Neural-network predictions (not first-principles results).

Within ML-DFT (r2SCAN), CaNa6I12 (P1, triclinic) is found to have a constant-volume specific heat capacity at 298 K of 0.274 kJ/(kg K).

Mg2CdAg2SnTe6 (R3m, rhombohedral) was studied in ML-r2SCAN+rVV10, where its constant-volume specific heat capacity at 298 K equals 0.228 kJ/(kg K).

Ga3AsSe3 (Cm, monoclinic) was studied in ML-r2SCAN+rVV10, where its vibrational free energy at 100 K equals 25.5 meV atom⁻¹.

Yb5Pt3 (P63/mcm, hexagonal) was studied in ML-DFT (r2SCAN), where its minimum plasma energy ħω_p equals 1.60 eV.